compound	method	remark	valence band lineup (NaNbO<sub>3</sub> measured from KNb<sub>0.5</sub>Sb<sub>0.5</sub>O<sub>3</sub>) [eV]
NaNbO<sub>3</sub>/KNb<sub>0.5</sub>Sb<sub>0.5</sub>O<sub>3</sub> heterostructure on BaTi<sub>0.25</sub>Ge<sub>0.75</sub>O<sub>3</sub>(001)	an ML model of a dielectric-dependent hybrid + spin-orbit coupling	this method failed a lab check	0.40